Learned estimates of DFT results for possibly hypothetical materials (not simulated directly):

Crystal  Space group  System  Method  Remark  Result
CaZrO3  Pnma  (100) surface, from the bulk band edges  ML-HSE06  -  ionization potential (IP) 7.43 eV
t-HfO2(001)/hexagonal MoSe2(0001)  -  -  ML-r2SCAN+rVV10 with HSE06 band edges  -  valence band step from MoSe2 to HfO2 -3.50 eV
R-3 Te4O9(0001) on P63/mmc BN(0001)  -  -  ML-r2SCAN+rVV10 with HSE06 band edges  -  valence band step from BN to Te4O9 -0.77 eV
Ba4Nb2O9  P321  -  ML-HSEsol  -  estimated energy band gap 5.16 eV
Ca9TbTmO12  P21  -  ML-HSE06  -  electronic part of the relative permittivity (εel) 3.39
cesium fluorochromate  C2/m  -  ML-HSE06  -  electronic part of the relative permittivity (εel) 2.46
GaHfN  Cmcm  -  ML-PBEsol  -  bulk modulus B 156 GPa
Sr in Pd at 500 K  -  -  ML-r2SCAN  -  free energy change per solute atom on segregation from the bulk to grain boundaries -1.11 eV
Co2Mn2Te3Se  C2  -  ML-r2SCAN+rVV10  -  average lattice thermal conductivity κL at room temperature without isotope scattering (Boltzmann transport equation, r2SCAN) 3.7 W/m·K
amorphous Si59Hf41 oxynitride with 64% N  -  -  ML-r2SCAN  a learned potential made the glass  static relative permittivity εr 13.4
Zn4Fe3Au2  C2/m  -  ML-r2SCAN  -  formation energy -0.05 eV/atom
(20-1) Sm2Nd4O9 surface  C2/m  -  ML-r2SCAN  -  surface energy 0.93 J m⁻²